largely disordered IrSc on amorphous HfO2 with 4.5 O/nm² between them by ML-DFT (r2SCAN) (remark: a learned potential made the glass; this method failed a lab check) → effective workfunction Φ_eff 3.86 eV
(111) Mn3Zn4Ni15Au5 surface (space group P4/mmm, no. 123) by ML-DFT (r2SCAN) → surface energy σ 1.77 J/m^2
(0001) Lu2PbAs surface (space group P63/mmc, no. 194) by ML-DFT (r2SCAN) → workfunction 4.44 eV
(100) ordered Hg0.5Cd0.5Te surface (space group Pmn21, no. 31), from the bulk band edges by ML-hybrid DFT (HSE06) → VBM depth below vacuum 5.40 eV
amorphous As23S68Bi9 by ML-r2SCAN with HSE06's shift (remark: a learned potential made the glass; this method failed a lab check) → estimated E_Tauc 1.91 eV
1L-TiS3 contacted by HfN(100) by ML-r2SCAN+rVV10 with HSE06 band edges (remark: this method failed a lab check) → n-SBH 0.07 eV
tetragonal LaOF(100)/cubic CdTe(110) stack by ML-r2SCAN+rVV10 with HSE06 band edges → valence band lineup (LaOF measured from CdTe) -2.23 eV
CeVSe3 (space group Cmcm, no. 63) by ML-r2SCAN+rVV10 → shear modulus G 40.6 GPa
crystalline Zr3HfN4 on amorphous HfO2 with 4.5 O/nm² between them by ML-DFT (r2SCAN) (remark: a learned potential made the glass; this method failed a lab check) → effective workfunction Φ_eff 4.05 eV
(101) GeOsB4 surface (space group Pmmn, no. 59) by ML-DFT (r2SCAN) → surface energy σ 1.89 J/m^2
monoclinic Ga4GeO8(001)/cubic Ge(100) by ML-r2SCAN+rVV10 (remark: this method failed a lab check) → work of separation 1.25 J/m^2
NaAg2FeV2O8 (space group P-3, no. 147) by ML-hybrid DFT (HSE06) → clamped-ion dielectric permittivity ε(∞) 4.49